According to ML-r²SCAN, the a-SiO2/a-HfO2 interface with Pm–Cs oxide interlayer (cation ratio 75:25) (remark: a learned potential made the glass; this method failed a lab check; the HfO2 is largely crystalline) has a threshold-voltage change (ΔV_TH) of -0.868 V.
According to ML-r²SCAN, the a-SiO2/a-HfO2 interface with La–Sn oxide interlayer (cation ratio 75:25) (remark: a learned potential made the glass; this method failed a lab check; the HfO2 is largely crystalline) has a threshold-voltage change (ΔV_TH) of -0.525 V.
At the ML-r²SCAN level, amorphous SiO2/HfO2 with an oxide layer of 50% Ca and 50% Sn (remark: a learned potential made the glass; this method failed a lab check; the HfO2 is largely crystalline) shows a threshold-voltage change (ΔV_TH) of -0.467 V.
At the ML-r²SCAN level, the a-SiO2/a-HfO2 interface with Al–Pr oxide interlayer (cation ratio 75:25) (remark: a learned potential made the glass; this method failed a lab check; the HfO2 is largely crystalline) shows a threshold-voltage change (ΔV_TH) of -0.139 V.
At the ML-r²SCAN level, a-SiO2/GdO_x/a-HfO2 (3.6×10¹⁴ Gd atoms/cm² in the interlayer) (remark: a learned potential made the glass; this method failed a lab check; the HfO2 is largely crystalline) shows a threshold-voltage change (ΔV_TH) of -0.446 V.
At the ML-r²SCAN level, the a-SiO2/a-HfO2 interface with Nd–Ge oxide interlayer (cation ratio 75:25) (remark: a learned potential made the glass; this method failed a lab check; the HfO2 is largely crystalline) shows a threshold-voltage change (ΔV_TH) of -0.460 V.
According to ML-r²SCAN, a-SiO2/a-HfO2 (P oxide layer) (remark: a learned potential made the glass; this method failed a lab check; the HfO2 is largely crystalline) has a threshold-voltage change (ΔV_TH) of -0.478 V.
At the ML-r²SCAN level, amorphous SiO2/HfO2 with an oxide layer of 75% Li and 25% Pb (remark: a learned potential made the glass; this method failed a lab check; the HfO2 is largely crystalline) shows a threshold-voltage change (ΔV_TH) of -0.993 V.
At the ML-r²SCAN level, a-SiO2/RbO_x/a-HfO2 (10.9×10¹⁴ Rb atoms/cm² in the interlayer) (remark: a learned potential made the glass; this method failed a lab check; the HfO2 is largely crystalline) shows a threshold-voltage change (ΔV_TH) of -2.192 V.
According to ML-r²SCAN, amorphous SiO2/HfO2 with an oxide layer of 75% Ta and 25% Ba (remark: a learned potential made the glass; this method failed a lab check; the HfO2 is largely crystalline) has a threshold-voltage change (ΔV_TH) of -0.550 V.
At the ML-r²SCAN level, amorphous SiO2/HfO2 with an oxide layer of 50% Ag and 50% Ta, at 10.9×10¹⁴ cations/cm² (remark: a learned potential made the glass; this method failed a lab check; the HfO2 is largely crystalline) shows a threshold-voltage change (ΔV_TH) of -0.670 V.
According to ML-r²SCAN, the a-SiO2/a-HfO2 interface with U–Pm oxide interlayer (cation ratio 75:25) (remark: a learned potential made the glass; this method failed a lab check; the HfO2 is largely crystalline) has a threshold-voltage change (ΔV_TH) of -0.233 V.
At the ML-r²SCAN level, amorphous SiO2/HfO2 with an oxide layer of 75% Pr and 25% C (remark: a learned potential made the glass; this method failed a lab check; the HfO2 is largely crystalline) shows a threshold-voltage change (ΔV_TH) of -0.564 V.
According to ML-r²SCAN, the a-SiO2/a-HfO2 interface with Mo–Ge oxide interlayer (cation ratio 75:25) (remark: a learned potential made the glass; this method failed a lab check; the HfO2 is largely crystalline) has a threshold-voltage change (ΔV_TH) of -0.200 V.
According to ML-r²SCAN, the a-SiO2/a-HfO2 interface with In–Rb oxide interlayer (cation ratio 50:50) (remark: a learned potential made the glass; this method failed a lab check; the HfO2 is largely crystalline) has a threshold-voltage change (ΔV_TH) of -1.204 V.
According to ML-r²SCAN, the a-SiO2/a-HfO2 interface with Cs–Ag oxide interlayer (cation ratio 75:25) (remark: a learned potential made the glass; this method failed a lab check; the HfO2 is largely crystalline) has a threshold-voltage change (ΔV_TH) of -2.022 V.